Estimates, from a fitted model

As for SrIBO2, its ML-estimated bulk modulus is 42.0 GPa.
As for GaCoYb [No. 194], its ML-estimated lattice parameter a is 11.57 Å.